Machine-learning estimates for materials that may not exist (not calculations):

formula & symmetry & case & method & heat of solution from its element [eV] \\
\hline
tellurium (Te) & Fm$\bar{3}$m & single zirconium impurity atom & ML-r2SCAN & -2.46 \\